# Values estimated by a neural network for possibly hypothetical materials

When the GaN(0001)/Nb3Ga2 interface is calculated with ML-r²SCAN, the specific interfacial energy is 1.71 J m⁻².
We ran ML-r²SCAN on the Si(111)/CuAl interface and found that its specific interfacial energy is 1.02 J m⁻².
We ran ML-r²SCAN on the GaN(10-10)/ScIr2 interface and found that its specific interfacial energy is 0.97 J m⁻².
We ran ML-r²SCAN on the 4H-SiC(000-1)/WGe2 interface and found that its specific interfacial energy is 2.06 J m⁻².
When the InGaAs2(110)/VPt2 interface is calculated with ML-r²SCAN, the specific interfacial energy is 0.81 J m⁻².
When the 4H-SiC(000-1)/Ni interface is calculated with ML-r²SCAN, the specific interfacial energy is 1.06 J m⁻².
When the ZnO(000-1)/Rh2P interface is calculated with ML-r²SCAN, the specific interfacial energy is 1.53 J m⁻².
When NbRh on AlP(001) is calculated with ML-r²SCAN, the specific interfacial energy is 0.52 J m⁻².
We ran ML-r²SCAN on the SiGe(001)/Zr3Si2 interface and found that its specific interfacial energy is 0.78 J m⁻².
We ran ML-r²SCAN on the InAlAs2(110)/Y3Au2 interface and found that its specific interfacial energy is -1.09 J m⁻².
We ran ML-r²SCAN on the ZnTe(110)/Sc interface and found that its specific interfacial energy is -1.38 J m⁻².
We ran ML-r²SCAN on the GaAs(001)/Rh2P interface and found that its specific interfacial energy is 1.08 J m⁻².
When Zr3Si2 on CdZnTe2(001) is calculated with ML-r²SCAN, the specific interfacial energy is 0.35 J m⁻².
We ran ML-r²SCAN on WN on Si(111), with segregated Ag and found that its specific interfacial energy is -1.01 J m⁻².
When the ZnS(001)/TaGe2 interface is calculated with ML-r²SCAN, the specific interfacial energy is 1.17 J m⁻².
When the AlGaAs2(110)/TiSb interface is calculated with ML-r²SCAN, the specific interfacial energy is 0.69 J m⁻².